Estimated by a model fitted to DFT

We ran ML-estimated HSE06 on Mn on Zn's site next to N on O's site in InGaZnO4 (space group P2/m) (an ordered alloy) and found that its binding energy with the Fermi level at mid-gap is 0.18 eV.
When a complex of tungsten substituting for silicon and an extra, interstitial carbon atom in 4H-SiC (space group P63mc) is calculated with ML-estimated HSE06, the binding energy of the pair in charge state -1 is 2.5 eV.
We ran ML-estimated HSE06 on Ni on Hf's site next to interstitial O in polar orthorhombic HfO2 and found that its neutral-state association energy is 1.06 eV.
When Sn in place of one Al atom beside a Ga atom occupying an Al site in wurtzite AlN (space group P63mc) is calculated with ML-predicted HSE06, the binding energy (positive if they attract) (Ga_Al(0) + Sn_Al(-1) → Ga_Al–Sn_Al(-1)) is 0.06 eV.
When the Sb-on-Ga substitution directly beside the Se_As substitutional defect in zinc-blende GaAs (space group F-43m) is calculated with surrogate HSE06, the binding energy (positive if they attract) (Sb_Ga(+2) + Se_As(+1) → Sb_Ga–Se_As(+3)) is -0.97 eV.
We ran estimated HSE06 on B occupying one Ga site and the Ca_Ga substitutional defect on neighbouring sites in zinc-blende GaP and found that its complex binding energy with E_F at the valence band's top is 0.26 eV.
When a nearest-neighbor pair of a chromium interstitial and tellurium substituting for antimony in zinc-blende GaSb is calculated with surrogate HSE06, the fixed-charge binding energy for Te_Sb(+1) + Cr_i(0) → Te_Sb–Cr_i(+1) is 0.23 eV.
We ran ML-HSE06 on Cd replacing a Hf atom paired with substitutional Nb on the Si sublattice in hafnon, HfSiO4 and found that its binding energy (positive if they attract) (between neutral defects) is 4.55 eV.
We ran ML-HSE06 on W on Ga's site next to interstitial Li in wurtzite GaN and found that its pair binding energy (W_Ga(+1) + Li_i(+1) → W_Ga–Li_i(+2)) is -0.28 eV.
When Sn at a site normally held by Cu paired with Sc at a site normally held by Cu at nearest-neighbour distance in cuprite Cu2O is calculated with ML-predicted HSE06, the binding energy of the 0 complex is 0.59 eV.
We ran estimated HSE06 on the Ga_C substitutional defect and As occupying one C site side by side in diamond and found that its binding energy associated with As_C(+1) + Ga_C(+1) → As_C–Ga_C(+2) is 0.09 eV.
We ran ML-estimated HSE06 on interstitial Cl directly beside the Al-on-Ga substitution in β-Ga2O3 and found that its neutral binding energy is 0.15 eV.
We ran ML-estimated HSE06 on interstitial C next to interstitial H in CuAu-type InGaAs2 (an ordered alloy) and found that its binding energy with the Fermi level at the conduction band's bottom is 1.04 eV.
When substitutional Ni on the Zr site paired with the Sc-on-Zr substitution at nearest-neighbour distance in monoclinic ZrO2 is calculated with ML-HSE06, the binding energy evaluated at the conduction band's bottom is -0.36 eV.
We ran estimated HSE06 on Ag on Si's site next to Pt on Si's site in Si-I and found that its defect-pair binding energy for Ag_Si(0) + Pt_Si(0) → Ag_Si–Pt_Si(0) is 1.54 eV.
When N substituting for Si and O at a site normally held by Si side by side in SiGe, ordered as zinc blende (the real alloy is random) is calculated with surrogate HSE06, the binding energy for all-neutral constituents is 0.82 eV.
When Hf in place of one Ti atom next to P on the O site in anatase TiO2 is calculated with ML-HSE06, the binding energy (attraction positive) for Hf_Ti(0) + P_O(+5) → Hf_Ti–P_O(+5) is -0.05 eV.
When the Zn_Ge substitutional defect as a nearest neighbour of Zn substituting for Ge in α-Ge is calculated with ML-predicted HSE06, the binding energy at E_F = the valence band's top is -0.11 eV.
When the first-neighbour pair formed by the N vacancy and a vacancy left by a missing N atom in β-Si3N4 is calculated with ML-estimated HSE06, the binding energy of the pair in charge state +2 is -0.17 eV.
We ran ML-estimated HSE06 on the Li_i-O_i complex in α-quartz SiO2 and found that its stabilization energy of the pair in Li_i(+1) + O_i(-1) → Li_i–O_i(0) is 1.67 eV.
We ran surrogate HSE06 on Y on La's site next to interstitial Mn in hexagonal La2O3 (space group P-3m1) and found that its binding energy for all-neutral constituents is 0.25 eV.
We ran estimated HSE06 on the nearest-neighbour configuration of substitutional Y on the In site and Sn on the In sublattice in bixbyite In2O3 and found that its neutral complex dissociation energy is 0.02 eV.
When a complex of K replacing an Al atom and the O vacancy in α-Al2O3 is calculated with estimated HSE06, the binding energy at E_F = the valence band's top is 1.5 eV.
We ran ML-predicted HSE06 on N occupying one P site directly beside an extra Fe atom between lattice sites in zinc-blende InP (space group F-43m) and found that its binding energy (positive if they attract) (N_P(0) + Fe_i(0) → N_P–Fe_i(0)) is 0.23 eV.